A fitted model's guesses:

We ran ML-r²SCAN on NiBiO₂ (R3̄m) and found that its reflectivity for light of wavelength 450 nm is 39.2 %.
We ran ML-r²SCAN on La₂PtAuGe₄ (Amm2) and found that its reflectivity for light of wavelength 450 nm is 48.5 %.
We ran ML-r²SCAN on LaMg₂Pd₂Ge₂ (R3̄m) and found that its reflectivity for light of wavelength 450 nm is 39.9 %.
When Sr₂Y₈In₅Ag₆Hg₆ (I4̄m2) is calculated with ML-r²SCAN, the reflectivity for light of wavelength 450 nm is 52.5 %.
We ran ML-r²SCAN on YMg₁₁Ti (C2/m) and found that its reflectivity for light of wavelength 450 nm is 70.7 %.
We ran ML-r²SCAN+rVV10 on La₂FeTe₄ (P2₁/m) and found that its reflectivity for light of wavelength 450 nm is 36.8 %.
When Sr₂LaRh₉ (R3̄m) is calculated with ML-r²SCAN, the reflectivity for light of wavelength 450 nm is 59.6 %.
We ran ML-r²SCAN on ordered La₃In₀.₈Al₀.₂ (P4/mmm) and found that its reflectivity for light of wavelength 450 nm is 62.9 %.